Estimates for ideal, clean interfaces

At the ML-predicted r2SCAN+rVV10 level, hexagonal titanium (0001) on antifluorite dirhodium phosphide (110) shows a separation work of 4.7 J m⁻².

According to ML-predicted r2SCAN+rVV10, hexagonal Ti3Se4 (10-10) on cubic Nb3Pt (111) has a separation work of 2.4 J m⁻².